β-In0.25Ga1.75O3/β-Al1.25Ga0.75O3 on β-Al0.75Ga1.25O3(010)
functional: an ML model of a dielectric-dependent hybrid+SOC
remark: this method failed a lab check
valence band offset ΔEv (positive if lower in β-Al₁.₂₅Ga₀.₇₅O₃): 0.07 eV

junction between β-(Al₀.₇₅Ga₀.₂₅)₂O₃ and β-Al₁.₂₅In₀.₅Ga₀.₂₅O₃ (substrate: β-Ga₂O₃(001))
functional: an ML model of a dielectric-dependent hybrid+SOC
remark: this method failed a lab check
valence band offset ΔEv (positive if lower in β-Al₁.₂₅In₀.₅Ga₀.₂₅O₃): -0.21 eV

junction between β-(Al₀.₂₅Ga₀.₇₅)₂O₃ and β-Al₁.₂₅In₀.₅Ga₀.₂₅O₃ (substrate: β-Al₀.₇₅In₀.₂₅GaO₃(−201))
functional: an ML model of a dielectric-dependent hybrid+SOC
remark: this method failed a lab check
valence band offset ΔEv (positive if lower in β-Al₁.₂₅In₀.₅Ga₀.₂₅O₃): -0.12 eV

junction between La₀.₅Y₀.₅GaO₃ and NaSbO₃ (substrate: LSAT(001))
functional: an ML model of a dielectric-dependent hybrid+SOC
remark: this method failed a lab check
valence band offset ΔEv (positive if lower in NaSbO₃): 0.69 eV

KTaO3/PbSn0.5Ti0.5O3 on CaTiO3(001)
functional: an ML model of a dielectric-dependent hybrid+SOC
remark: this method failed a lab check
valence band offset ΔEv (positive if lower in PbSn₀.₅Ti₀.₅O₃): -1.25 eV

junction between La₀.₅Bi₀.₅ScO₃ and K₀.₅Na₀.₅SbO₃ (substrate: KTa₀.₂₅Nb₀.₇₅O₃(001))
functional: an ML model of a dielectric-dependent hybrid+SOC
remark: this method failed a lab check
valence band offset ΔEv (positive if lower in K₀.₅Na₀.₅SbO₃): 1.34 eV

junction between La₀.₅Bi₀.₅Ga₀.₇₅In₀.₂₅O₃ and LaGaO₃ (substrate: SrTiO₃(001))
functional: an ML model of a dielectric-dependent hybrid+SOC
remark: this method failed a lab check
valence band offset ΔEv (positive if lower in LaGaO₃): 0.82 eV

junction between β-Al₁.₅In₀.₂₅Ga₀.₂₅O₃ and β-AlIn₀.₂₅Ga₀.₇₅O₃ (substrate: β-Ga₂O₃(001))
functional: an ML model of a dielectric-dependent hybrid+SOC
remark: this method failed a lab check
valence band offset ΔEv (positive if lower in β-AlIn₀.₂₅Ga₀.₇₅O₃): -0.15 eV

β-Al0.5Ga1.5O3/β-Al0.5In0.25Ga1.25O3 on β-AlIn0.25Ga0.75O3(−201)
functional: an ML model of a dielectric-dependent hybrid+SOC
remark: this method failed a lab check
valence band offset ΔEv (positive if lower in β-Al₀.₅In₀.₂₅Ga₁.₂₅O₃): -0.20 eV

junction between β-(Al₀.₂₅Ga₀.₇₅)₂O₃ and β-Al₀.₇₅In₀.₂₅GaO₃ (substrate: β-Al₀.₇₅Ga₁.₂₅O₃(−201))
functional: an ML model of a dielectric-dependent hybrid+SOC
remark: this method failed a lab check
valence band offset ΔEv (positive if lower in β-Al₀.₇₅In₀.₂₅GaO₃): -0.14 eV

Na0.5Ag0.5NbO3/NaSbO3 on KTa0.5Nb0.5O3(001)
functional: an ML model of a dielectric-dependent hybrid+SOC
remark: this method failed a lab check
valence band offset ΔEv (positive if lower in NaSbO₃): 1.15 eV

Ca0.5Pb0.5SnO3/BiLuO3 on Sr0.5Pb0.5Hf0.25Sn0.75O3(001)
functional: an ML model of a dielectric-dependent hybrid+SOC
remark: this method failed a lab check
valence band offset ΔEv (positive if lower in BiLuO₃): -0.46 eV

junction between SrSn₀.₂₅Ti₀.₇₅O₃ and La₀.₅Y₀.₅ScO₃ (substrate: La₀.₅Y₀.₅Ga₀.₂₅Sc₀.₇₅O₃(001))
functional: an ML model of a dielectric-dependent hybrid+SOC
remark: this method failed a lab check
valence band offset ΔEv (positive if lower in La₀.₅Y₀.₅ScO₃): 0.04 eV

CaSnO3/LaScO3 on CaTiO3(001)
functional: an ML model of a dielectric-dependent hybrid+SOC
remark: this method failed a lab check
valence band offset ΔEv (positive if lower in LaScO₃): -1.00 eV

junction between β-(Al₀.₃₇₅Ga₀.₆₂₅)₂O₃ and β-AlGaO₃ (substrate: β-Ga₂O₃(010))
functional: an ML model of a dielectric-dependent hybrid+SOC
remark: this method failed a lab check
valence band offset ΔEv (positive if lower in β-AlGaO₃): 0.03 eV

junction between BaZr₀.₇₅Ti₀.₂₅O₃ and KNbO₃ (substrate: BaHf₀.₅Ge₀.₅O₃(001))
functional: an ML model of a dielectric-dependent hybrid+SOC
remark: this method failed a lab check
valence band offset ΔEv (positive if lower in KNbO₃): -0.38 eV

junction between SrZrO₃ and KNbO₃ (substrate: SrZr₀.₂₅Sn₀.₇₅O₃(001))
functional: an ML model of a dielectric-dependent hybrid+SOC
remark: this method failed a lab check
valence band offset ΔEv (positive if lower in KNbO₃): -0.66 eV

junction between SrSnO₃ and PbHfO₃ (substrate: SrZr₀.₅Hf₀.₅O₃(001))
functional: an ML model of a dielectric-dependent hybrid+SOC
remark: this method failed a lab check
valence band offset ΔEv (positive if lower in PbHfO₃): -1.36 eV

junction between SrZrO₃ and LaIn₀.₂₅Y₀.₇₅O₃ (substrate: CaSnO₃(001))
functional: an ML model of a dielectric-dependent hybrid+SOC
remark: this method failed a lab check
valence band offset ΔEv (positive if lower in LaIn₀.₂₅Y₀.₇₅O₃): -0.55 eV

junction between β-AlGaO₃ and β-Al₀.₇₅In₀.₂₅GaO₃ (substrate: β-ScGaO₃(010))
functional: an ML model of a dielectric-dependent hybrid+SOC
remark: this method failed a lab check
valence band offset ΔEv (positive if lower in β-Al₀.₇₅In₀.₂₅GaO₃): -0.04 eV

junction between KTaO₃ and SrZr₀.₂₅Sn₀.₇₅O₃ (substrate: SrTiO₃(001))
functional: an ML model of a dielectric-dependent hybrid+SOC
remark: this method failed a lab check
valence band offset ΔEv (positive if lower in SrZr₀.₂₅Sn₀.₇₅O₃): 0.38 eV

junction between SrHfO₃ and AgTaO₃ (substrate: SrTiO₃(001))
functional: an ML model of a dielectric-dependent hybrid+SOC
remark: this method failed a lab check
valence band offset ΔEv (positive if lower in AgTaO₃): -0.97 eV

junction between β-Al₀.₅In₀.₂₅Ga₁.₂₅O₃ and β-(Al₀.₇₅In₀.₂₅)₂O₃ (substrate: β-Al₀.₂₅Ga₁.₇₅O₃(001))
functional: an ML model of a dielectric-dependent hybrid+SOC
remark: this method failed a lab check
valence band offset ΔEv (positive if lower in β-Al₁.₅In₀.₅O₃): 0.32 eV

K0.5Ag0.5NbO3/LaAlO3 on AgSbO3(001)
functional: an ML model of a dielectric-dependent hybrid+SOC
remark: this method failed a lab check
valence band offset ΔEv (positive if lower in LaAlO₃): 0.47 eV

junction between SrSnO₃ and SrZr₀.₇₅Ti₀.₂₅O₃ (substrate: BiSc₀.₂₅In₀.₇₅O₃(001))
functional: an ML model of a dielectric-dependent hybrid+SOC
remark: this method failed a lab check
valence band offset ΔEv (positive if lower in SrZr₀.₇₅Ti₀.₂₅O₃): -0.32 eV

KNbO3/Na0.5Ag0.5TaO3 on SrSnO3(001)
functional: an ML model of a dielectric-dependent hybrid+SOC
remark: this method failed a lab check
valence band offset ΔEv (positive if lower in Na₀.₅Ag₀.₅TaO₃): -0.16 eV

junction between β-Al₀.₂₅In₀.₂₅Ga₁.₅O₃ and β-AlGaO₃ (substrate: β-Al₀.₇₅In₀.₅Ga₀.₇₅O₃(010))
functional: an ML model of a dielectric-dependent hybrid+SOC
remark: this method failed a lab check
valence band offset ΔEv (positive if lower in β-AlGaO₃): 0.01 eV

junction between NaSbO₃ and BaSnO₃ (substrate: SrTiO₃(001))
functional: an ML model of a dielectric-dependent hybrid+SOC
remark: this method failed a lab check
valence band offset ΔEv (positive if lower in BaSnO₃): -0.26 eV

KTa0.25Nb0.75O3/AgSbO3 on LaAl0.5Sc0.5O3(001)
functional: an ML model of a dielectric-dependent hybrid+SOC
remark: this method failed a lab check
valence band offset ΔEv (positive if lower in AgSbO₃): -0.70 eV

junction between SrTiO₃ and La₀.₅Y₀.₅ScO₃ (substrate: KTaO₃(001))
functional: an ML model of a dielectric-dependent hybrid+SOC
remark: this method failed a lab check
valence band offset ΔEv (positive if lower in La₀.₅Y₀.₅ScO₃): 0.33 eV

junction between KTaO₃ and Ba₀.₅Pb₀.₅ZrO₃ (substrate: CaTiO₃(001))
functional: an ML model of a dielectric-dependent hybrid+SOC
remark: this method failed a lab check
valence band offset ΔEv (positive if lower in Ba₀.₅Pb₀.₅ZrO₃): -1.20 eV

junction between LaAl₀.₂₅Lu₀.₇₅O₃ and CaSn₀.₅Ge₀.₅O₃ (substrate: PbTiO₃(001))
functional: an ML model of a dielectric-dependent hybrid+SOC
remark: this method failed a lab check
valence band offset ΔEv (positive if lower in CaSn₀.₅Ge₀.₅O₃): 1.13 eV